formula; space group; functional; remark; result
Hf2Tl3Se4; P-3; ML-PBEsol + SOC; -; electron-phonon resistivity at 300 K 103 micro-ohm cm
Zn15CoW8O32; P1; ML-r2SCAN+U; -; ΔH_f -1.70 eV/atom
crystalline Ti3AlC4/a-HfO2 interface, with 2 interfacial O atoms per nm²; -; ML-r2SCAN; a learned potential made the glass; work per unit area to separate the interface without relaxation 3.90 J/m²
CsAgO3 (100) surface; I4/mcm; ML-r2SCAN; -; surface energy 0.14 J/m²